Sc4RhInAl2 (space group R-3m) was studied in ML-r²SCAN, where its spectral width of the indefinite-permittivity range equals 0.000 eV.
Within ML-r2SCAN+rVV10, Ir3InTi3ZrF8 (space group P4/mmm) is found to have a spectral width of the indefinite-permittivity range of 0.409 eV.
RhBa (space group Cmcm) was studied in ML-r²SCAN, where its spectral width of the indefinite-permittivity range equals 0.001 eV.
Within ML-r²SCAN, Pt2TiScZr2 (space group Ibam) is found to have a spectral width of the indefinite-permittivity range of 0.000 eV.
Within ML-r²SCAN, CuSc2YB (space group P4/mmm) is found to have a spectral width of the indefinite-permittivity range of 0.000 eV.
Sr2Zn3CuAg4 (space group P-4m2) was studied in ML-r2SCAN+rVV10, where its spectral width of the indefinite-permittivity range equals 0.000 eV.
Mg4Al (space group Imma) was studied in ML-r²SCAN, where its spectral width of the indefinite-permittivity range equals 0.000 eV.
Within ML-r²SCAN, Sc2SnGe2 (space group P4/mbm) is found to have a spectral width of the indefinite-permittivity range of 0.000 eV.
Within ML-r²SCAN, InAg2La4 (space group P63/mmc) is found to have a spectral width of the indefinite-permittivity range of 0.000 eV.
Within ML-r²SCAN, ZnCu4Y5 (space group P4/mmm) is found to have a spectral width of the indefinite-permittivity range of 0.000 eV.
Within ML-r²SCAN, MnHoSi (space group P4/nmm) is found to have a spectral width of the indefinite-permittivity range of 0.000 eV.
Within ML-r²SCAN, GaInAg2Ba (space group Imm2) is found to have a spectral width of the indefinite-permittivity range of 0.000 eV.
Cr35Re5Si24W8 (space group P63mc) was studied in ML-r²SCAN, where its spectral width of the indefinite-permittivity range equals 0.000 eV.
Within ML-r²SCAN, Ni2AuGa2 (space group P4/mbm) is found to have a spectral width of the indefinite-permittivity range of 0.000 eV.
In4HfMgLa2 (space group Amm2) was studied in ML-r²SCAN, where its spectral width of the indefinite-permittivity range equals 0.000 eV.
PtGaSc2 (space group P21/m) was studied in ML-r²SCAN, where its spectral width of the indefinite-permittivity range equals 0.000 eV.
AuIrMn2N (space group Cmmm) was studied in ML-r²SCAN, where its spectral width of the indefinite-permittivity range equals 0.000 eV.
Within ML-r²SCAN, Rh2La2Bi (space group P4/mbm) is found to have a spectral width of the indefinite-permittivity range of 0.000 eV.
Within ML-r²SCAN, SnAl3Sc4 (space group Pmm2) is found to have a spectral width of the indefinite-permittivity range of 0.000 eV.
Y4ZrMn4 (space group I4/m) was studied in ML-r²SCAN, where its spectral width of the indefinite-permittivity range equals 0.000 eV.
AlCrZr (space group Amm2) was studied in ML-r²SCAN, where its spectral width of the indefinite-permittivity range equals 0.000 eV.
V4Ni2BPd3Pt24 (space group R-3m) was studied in ML-r²SCAN, where its spectral width of the indefinite-permittivity range equals 0.000 eV.
Within ML-r²SCAN, Tb4ZrSr5 (space group I4) is found to have a spectral width of the indefinite-permittivity range of 0.000 eV.
Within ML-r²SCAN, Ni14FeV (space group P4/mmm) is found to have a spectral width of the indefinite-permittivity range of 0.000 eV.